Crystal & Symmetry & System & Method & Remark & Result \\
\hline
Si$_{1-x}$Ge$_x$ (x = 0.78125)/Si$_{1-x}$Ge$_x$ (x = 0.46875) heterojunction (substrate: Si(110)) & - & - & ML-HSE06 + spin-orbit coupling & this method failed a lab check & conduction-band edge of Si$_{0.53125}$Ge$_{0.46875}$ above that of Si$_{0.21875}$Ge$_{0.78125}$ -0.01 eV \\
matlockite-type barium hydride bromide & - & - & ML-HSE & - & high-frequency dielectric constant 3.63 \\
Ru(0001) contact to 1L TiS$_3$ & - & - & ML-r²SCAN+rVV10 with HSE06 band edges & this method failed a lab check & Schottky barrier Φ$_n$ 0.09 eV \\
Sr$_2$Ni$_3$PtGe$_4$ & P$\bar{4}$m2 & - & ML-r²SCAN & - & estimated E$_g$ 0.00 eV \\
In$_2$Ga$_4$O$_9$ & P312 & - & ML-r²SCAN+rVV10 & - & effective mass of a hole (m*$_h$) 4.7 m0 \\
MnV6Re5 & Cmmm & - & ML-r²SCAN+rVV10 & - & bulk modulus B$_0$ 266 GPa \\
SrMg$_2$Be$_2$SnF$_{12}$ & P2$_1$ & - & ML-r²SCAN & - & electron effective mass m* 2.22 m0 \\
MgAl$_3$As$_3$Te & Pmn2$_1$ & - & ML-HSE & - & estimated E$_g$ 2.38 eV \\
Sc$_3$WO$_6$ & Cm & - & ML-r²SCAN & - & heat of formation -3.26 eV per atom \\
YRhWS$_6$ & C2/m & - & ML-r²SCAN+U & without LO-TO splitting & top zone-centre optical mode 434 cm-1 \\
Be$_4$TeO$_7$ & F$\bar{4}$3m & - & ML-DD-r²SCANH with spin-orbit coupling & - & estimated E$_g$ 5.33 eV \\
Mg$_8$Zn$_2$SnAu$_6$(113) surface & Fmm2 & - & ML-r²SCAN & - & work function φ 4.02 eV \\
amorphous Si8Sb8Al84 & - & - & ML-r²SCAN with HSE06's shift & a learned potential made the glass; this method failed a lab check & estimated E$_{Tauc}$ 1.85 eV \\
Rh(111) coating on Ca-terminated orthorhombic perovskite-structured CaZrO$_3$(010) & - & - & ML-r²SCAN+rVV10 with HSE06 band edges & - & Schottky barrier Φ$_n$ 2.37 eV \\
Cs$_2$Ru(PO)Br$_5$·2H$_2$O & P2$_1$/c & vacancy-mediated Cs self-diffusion, ion charge: 1, path: the easiest & ML-r²SCAN on a learned potential's paths & - & migration energy ΔE$_m$ 0.51 eV \\
CaCeBr$_6$ & C2/m & - & ML-r²SCAN+rVV10 & without LO-TO splitting & top zone-centre optical mode 225 cm-1 \\
Cd(0001) coating on rock salt-structured LiCl(110) & - & - & ML-r²SCAN+rVV10 & this method failed a lab check & work of interfacial separation per unit area 0.32 J m⁻² \\
Ba$_9$Ca$_6$Ni$_5$O$_{24}$ & P6$_3$/mmc & - & ML-r²SCAN & - & heat of formation -2.46 eV per atom \\
BaCu$_3$SbO$_5$(10$\bar{1}$) surface & P$\bar{1}$ & - & ML-r²SCAN & - & E$_{vac}$ − E$_{VBM}$ 4.00 eV \\
Ba$_5$Cu$_6$Pd$_{15}$Au$_4$ & Pm & - & ML-GGA-PBEsol & - & heat of formation -0.35 eV per atom \\
Cu(111) coating on Al-terminated 312 MAX-structured Ti$_3$AlC$_2$(0001) & - & - & ML-r²SCAN+rVV10 & this method failed a lab check & work of interfacial separation per unit area 3.32 J m⁻² \\
Rb$_4$ZrSe$_4$ & P4$_2$/nmc & - & ML-r²SCAN+rVV10 & - & electron effective mass m* 0.90 m0 \\
TiNiIn$_5$ & P4/mmm & - & ML-r²SCAN & - & unscreened plasma frequency 4.11 eV \\
Ca$_9$Te$_3$Se$_2$S$_4$ & I$\bar{4}$ & T/K = 300 & ML-r²SCAN+rVV10 & - & lattice thermal conductivity without isotope scattering 2.24 W/m·K \\